A fitted model's guesses (not simulated directly).

We ran ML-DFT (r2SCAN) on SrCa$_2$MgTe$_4$ (space group R$\bar{3}$m) (at 300 K) and found that its monoisotopic lattice thermal conductivity is 2.94 W/m·K.
We ran ML-DFT (r2SCAN) on Cs$_5$Na$_5$CuBi$_4$Pd (space group P$\bar{1}$) and found that its directionally averaged lattice thermal conductivity κ$_l$ at 300 K for a monoisotopic composition (Peierls–Boltzmann equation, r2SCAN) is 0.35 W/m·K.
When Rb$_2$Pu$_2$ZrS$_6$ (space group C2/m) (at 300 K) is calculated with ML-r2SCAN+rVV10, the monoisotopic lattice thermal conductivity is 2.00 W/m·K.
When CaY$_6$Mn$_5$O$_{18}$ (space group P2$_1$) (at 300 K) is calculated with ML-r2SCAN+U, the monoisotopic lattice thermal conductivity is 3.5 W/m·K.
We ran ML-r2SCAN+rVV10 on InGaSe3S2 (space group Cc) and found that its directionally averaged lattice thermal conductivity κ$_l$ at 300 K for a monoisotopic composition (Peierls–Boltzmann equation, r2SCAN) is 1.66 W/m·K.
When KSi (space group I4$_1$/acd) is calculated with ML-DFT (r2SCAN), the directionally averaged lattice thermal conductivity κ$_l$ at 300 K for a monoisotopic composition (Peierls–Boltzmann equation, r2SCAN) is 0.60 W/m·K.
We ran ML-DFT (r2SCAN) on Ca$_6$ZrTcMoO$_{13}$ (space group Fm$\bar{3}$m) (at 300 K) and found that its monoisotopic lattice thermal conductivity is 5.2 W/m·K.
We ran ML-r2SCAN+rVV10 on Ba$_3$MnS$_5$ (space group P$\bar{4}$) (at 300 K) and found that its monoisotopic lattice thermal conductivity is 0.91 W/m·K.
We ran ML-DFT (r2SCAN) on Sc$_5$In$_5$Sb$_6$S$_6$ (space group P2$_1$/c) and found that its directionally averaged lattice thermal conductivity κ$_l$ at 300 K for a monoisotopic composition (Peierls–Boltzmann equation, r2SCAN) is 1.10 W/m·K.
We ran ML-DFT (r2SCAN) on BaSr$_2$Ca$_3$Pm$_6$O$_{15}$ (space group I4/mcm) (temperature: 300) and found that its directionally averaged lattice thermal conductivity κ$_l$ at 300 K for a monoisotopic composition (Peierls–Boltzmann equation, r2SCAN) is 1.99 W/m·K.
We ran ML-DFT (r2SCAN) on SrAlS$_3$ (space group P$\bar{1}$) (at 300 K) and found that its monoisotopic lattice thermal conductivity is 1.75 W/m·K.
We ran ML-r2SCAN+rVV10 on In$_2$Bi$_2$Se$_3$S (space group P3m1) (at 300 K) and found that its monoisotopic lattice thermal conductivity is 1.05 W/m·K.
We ran ML-r2SCAN+rVV10 on Ca$_2$Al$_2$Se$_5$ (space group P$\bar{3}$m1) (at 300 K) and found that its monoisotopic lattice thermal conductivity is 7.8 W/m·K.
When BiIn$_3$S$_4$ (space group Cc) (temperature: 300) is calculated with ML-r2SCAN+rVV10, the directionally averaged lattice thermal conductivity κ$_l$ at 300 K for a monoisotopic composition (Peierls–Boltzmann equation, r2SCAN) is 1.13 W/m·K.
We ran ML-DFT (r2SCAN) on CaZrN$_2$ (space group Pmmn) (at 300 K) and found that its monoisotopic lattice thermal conductivity is 9.5 W/m·K.
We ran ML-r2SCAN+rVV10 on Cs2PtS8Se8 (space group P-4b2) (temperature: 300) and found that its directionally averaged lattice thermal conductivity κ$_l$ at 300 K for a monoisotopic composition (Peierls–Boltzmann equation, r2SCAN) is 0.34 W/m·K.
We ran ML-DFT (r2SCAN) on La$_6$ZnGa$_2$Si$_4$O$_{18}$ (space group Imma) (at 300 K) and found that its monoisotopic lattice thermal conductivity is 1.69 W/m·K.
When NaZn$_2$GaTe$_4$ (space group I$\bar{4}$) (at 300 K) is calculated with ML-DFT (r2SCAN), the monoisotopic lattice thermal conductivity is 2.25 W/m·K.
We ran ML-r2SCAN+rVV10 on CsAg (space group I41md) and found that its directionally averaged lattice thermal conductivity κ$_l$ at 300 K for a monoisotopic composition (Peierls–Boltzmann equation, r2SCAN) is 0.44 W/m·K.
We ran ML-DFT (r2SCAN) on KInAs$_4$ (space group Fdd2) (temperature: 300) and found that its directionally averaged lattice thermal conductivity κ$_l$ at 300 K for a monoisotopic composition (Peierls–Boltzmann equation, r2SCAN) is 1.25 W/m·K.
We ran ML-DFT (r2SCAN) on NaZnGeO$_3$(OH) (space group P3$_2$21) (at 300 K) and found that its monoisotopic lattice thermal conductivity is 1.97 W/m·K.
We ran ML-DFT (r2SCAN) on NaSbN2 (space group I-42d) and found that its directionally averaged lattice thermal conductivity κ$_l$ at 300 K for a monoisotopic composition (Peierls–Boltzmann equation, r2SCAN) is 13.0 W/m·K.
When Cu3Be2O5 (space group C2) (at 300 K) is calculated with ML-r2SCAN+U, the monoisotopic lattice thermal conductivity is 14.3 W/m·K.
We ran ML-DFT (r2SCAN) on FrFeTe$_2$ (space group Immm) and found that its directionally averaged lattice thermal conductivity κ$_l$ at 300 K for a monoisotopic composition (Peierls–Boltzmann equation, r2SCAN) is 0.71 W/m·K.